Estimated by a model fitted to DFT

hexagonal La2O3 (P-3m1), C on La's site next to N on O's site; ML-estimated HSE06 hybrid DFT; pairing energy (C$_\text{La}^{+}$ + N$_\text{O}^{2+}$ → (C$_\text{La}$-N$_\text{O}$)$^{3+}$, positive if bound) 1.55 eV
beta-Si3N4 (P63/m), O on N's site next to Zn on Si's site; ML-HSE06 hybrid DFT; pairing energy (neutral pair from neutral constituents, positive if bound) 5.07 eV
ZnO, tantalum–beryllium defect pair (Ta$_\text{Zn}$–Be$_\text{i}$); ML-HSE06 hybrid DFT; pairing energy (Ta$_\text{Zn}^{+}$ + Be$_\text{i}^{2+}$ + 2 e⁻ → (Ta$_\text{Zn}$-Be$_\text{i}$)$^{+}$, positive if bound) -0.32 eV
θ-Al$_2$O$_3$, magnesium–yttrium defect pair (Mg$_\text{Al}$–Y$_\text{Al}$); ML-estimated HSE06 hybrid DFT; pairing energy (Mg$_\text{Al}^{0}$ + Y$_\text{Al}^{+}$ → (Mg$_\text{Al}$-Y$_\text{Al}$)$^{+}$, positive if bound) 0.36 eV
wurtzite GaN (P63mc), C on N's site next to I on N's site; surrogate HSE06 hybrid DFT; pairing energy (C$_\text{N}^{-}$ + I$_\text{N}^{2+}$ → (C$_\text{N}$-I$_\text{N}$)$^{+}$, positive if bound) 1.06 eV
polar orthorhombic HfO$_2$ (Pca2$_1$, #29), titanium–manganese defect pair (Ti$_\text{Hf}$–Mn$_\text{i}$); ML-HSE06 hybrid DFT; pairing energy (Ti$_\text{Hf}^{0}$ + Mn$_\text{i}^{3+}$ → (Ti$_\text{Hf}$-Mn$_\text{i}$)$^{3+}$, positive if bound) 0.77 eV
monoclinic ordered Hf$_{0.5}$Zr$_{0.5}$O$_2$ (Pc, #7), germanium–tantalum defect pair (Ge$_\text{Zr}$–Ta$_\text{Hf}$), alloy with ordered site occupancy; ML-estimated HSE06 hybrid DFT; pairing energy (Ge$_\text{Zr}^{2-}$ + Ta$_\text{Hf}^{-}$ → (Ge$_\text{Zr}$-Ta$_\text{Hf}$)$^{3-}$, positive if bound) 0.01 eV
monoclinic InGaZnO$_4$ (P2/m, #10), lanthanum–fluorine defect pair (La$_\text{In}$–F$_\text{i}$), alloy with ordered site occupancy; estimated HSE06 hybrid DFT; pairing energy (La$_\text{In}^{0}$ + F$_\text{i}^{0}$ → (La$_\text{In}$-F$_\text{i}$)$^{0}$, positive if bound) 0.61 eV
zinc-blende SiC, germanium–potassium defect pair (Ge$_\text{Si}$–K$_\text{i}$); ML-predicted HSE06 hybrid DFT; pairing energy (neutral pair from neutral constituents, positive if bound) 0.06 eV
alpha-quartz SiO$_2$, arsenic–scandium defect pair (As$_\text{O}$–Sc$_\text{Si}$); ML-predicted HSE06 hybrid DFT; pairing energy (As$_\text{O}^{+}$ + Sc$_\text{Si}^{-}$ → (As$_\text{O}$-Sc$_\text{Si}$)$^{0}$, positive if bound) 2.23 eV
CdTe, silicon–vacancy defect pair (Si$_\text{Cd}$–V$_\text{Te}$); surrogate HSE06 hybrid DFT; pairing energy (neutral pair from neutral constituents, positive if bound) 0.57 eV
cubic In$_2$O$_3$, sulfur–antimony defect pair (S$_\text{O}$–Sb$_\text{In}$); estimated HSE06 hybrid DFT; pairing energy (S$_\text{O}^{6+}$ + Sb$_\text{In}^{2+}$ → (S$_\text{O}$-Sb$_\text{In}$)$^{8+}$, positive if bound) -2.95 eV
GaP, sodium–manganese defect pair (Na$_\text{Ga}$–Mn$_\text{i}$); estimated HSE06 hybrid DFT; pairing energy (Na$_\text{Ga}^{-}$ + Mn$_\text{i}^{2+}$ → (Na$_\text{Ga}$-Mn$_\text{i}$)$^{+}$, positive if bound) 1.69 eV
wurtzite BeO, copper–strontium defect pair (Cu$_\text{Be}$–Sr$_\text{Be}$); surrogate HSE06 hybrid DFT; pairing energy (p-type limit, E$_F$ = E$_v$, positive if bound) -0.09 eV
beta-Ga$_2$O$_3$ (C2/m, #12), indium–lithium defect pair (In$_\text{Ga}$–Li$_\text{i}$); surrogate HSE06 hybrid DFT; pairing energy (E$_F$ = E$_v$ + E$_g$/2, positive if bound) 0.03 eV
AlN, gallium–hydrogen defect pair (Ga$_\text{Al}$–H$_\text{i}$); surrogate HSE06 hybrid DFT; pairing energy (Ga$_\text{Al}^{0}$ + H$_\text{i}^{+}$ → (Ga$_\text{Al}$-H$_\text{i}$)$^{+}$, positive if bound) 0.16 eV
Si, cobalt–sodium defect pair (Co$_\text{i}$–Na$_\text{i}$); estimated HSE06 hybrid DFT; pairing energy (E$_F$ = E$_v$ + E$_g$/2, positive if bound) -0.28 eV
hexagonal GeO$_2$, cobalt–hydrogen defect pair (Co$_\text{i}$–H$_\text{i}$); estimated HSE06 hybrid DFT; pairing energy (Co$_\text{i}^{+}$ + H$_\text{i}^{-}$ → (Co$_\text{i}$-H$_\text{i}$)$^{0}$, positive if bound) 1.77 eV
AlAs, phosphorus–zirconium defect pair (P$_\text{Al}$–Zr$_\text{Al}$); surrogate HSE06 hybrid DFT; pairing energy (P$_\text{Al}^{0}$ + Zr$_\text{Al}^{+}$ → (P$_\text{Al}$-Zr$_\text{Al}$)$^{+}$, positive if bound) 0.46 eV
zircon-type HfSiO$_4$, rhenium–tin defect pair (Re$_\text{Hf}$–Sn$_\text{Si}$); ML-predicted HSE06 hybrid DFT; pairing energy (E$_F$ = E$_v$ + E$_g$/2, positive if bound) 0.21 eV
2H-WSe2 (P63/mmc), Ca on W's site next to Ca on W's site; ML-predicted HSE06 hybrid DFT; pairing energy (Ca$_\text{W}^{-}$ + Ca$_\text{W}^{-}$ → (Ca$_\text{W}$-Ca$_\text{W}$)$^{2-}$, positive if bound) 1.07 eV
bixbyite Sc$_2$O$_3$, niobium–selenium defect pair (Nb$_\text{Sc}$–Se$_\text{O}$); ML-HSE06 hybrid DFT; pairing energy (Nb$_\text{Sc}^{0}$ + Se$_\text{O}^{0}$ → (Nb$_\text{Sc}$-Se$_\text{O}$)$^{0}$, positive if bound) 0.63 eV
BN (#216), Zn substitutional on B complexed with interstitial Cu; ML-estimated HSE06 hybrid DFT; pairing energy (neutral pair from neutral constituents, positive if bound) 5.31 eV
tetragonal SrTiO3 (I4/mcm), Ga on O's site next to Ta on Sr's site; surrogate HSE06 hybrid DFT; pairing energy (Ga$_\text{O}^{-}$ + Ta$_\text{Sr}^{+}$ → (Ga$_\text{O}$-Ta$_\text{Sr}$)$^{0}$, positive if bound) 0.93 eV
Ge, iodine–selenium defect pair (I$_\text{Ge}$–Se$_\text{Ge}$); ML-predicted HSE06 hybrid DFT; pairing energy (I$_\text{Ge}^{+}$ + Se$_\text{Ge}^{2+}$ + 2 e⁻ → (I$_\text{Ge}$-Se$_\text{Ge}$)$^{+}$, positive if bound) 1.35 eV
bixbyite Y$_2$O$_3$, fluorine–tin defect pair (F$_\text{O}$–Sn$_\text{Y}$); ML-predicted HSE06 hybrid DFT; pairing energy (F$_\text{O}^{-}$ + Sn$_\text{Y}^{-}$ → (F$_\text{O}$-Sn$_\text{Y}$)$^{2-}$, positive if bound) 0.87 eV
C (Fd-3m), N on C's site next to interstitial Mn; surrogate HSE06 hybrid DFT; pairing energy (N$_\text{C}^{+}$ + Mn$_\text{i}^{+}$ → (N$_\text{C}$-Mn$_\text{i}$)$^{2+}$, positive if bound) 0.56 eV
GaAs, chlorine–indium defect pair (Cl$_\text{As}$–In$_\text{Ga}$); ML-estimated HSE06 hybrid DFT; pairing energy (Cl$_\text{As}^{2+}$ + In$_\text{Ga}^{0}$ → (Cl$_\text{As}$-In$_\text{Ga}$)$^{2+}$, positive if bound) 0.2 eV
monoclinic ZrO2 (P21/c), interstitial F next to interstitial Fe; estimated HSE06 hybrid DFT; pairing energy (F$_\text{i}^{-}$ + Fe$_\text{i}^{2+}$ → (F$_\text{i}$-Fe$_\text{i}$)$^{+}$, positive if bound) 0.8 eV
rhombohedral perovskite LaAlO$_3$, cadmium–vacancy defect pair (Cd$_\text{Al}$–V$_\text{O}$); surrogate HSE06 hybrid DFT; pairing energy (Cd$_\text{Al}^{-}$ + V$_\text{O}^{2+}$ → (Cd$_\text{Al}$-V$_\text{O}$)$^{+}$, positive if bound) 0.84 eV
zinc-blende SiGe (F-43m), In on Ge's site next to Sn on Si's site, an ordered alloy; ML-predicted HSE06 hybrid DFT; pairing energy (neutral pair from neutral constituents, positive if bound) -0.04 eV
CuAu-I ordered In$_{0.5}$Ga$_{0.5}$As, fluorine–hydrogen defect pair (F$_\text{As}$–H$_\text{i}$), alloy with ordered site occupancy; ML-predicted HSE06 hybrid DFT; pairing energy (p-type limit, E$_F$ = E$_v$, positive if bound) 0.11 eV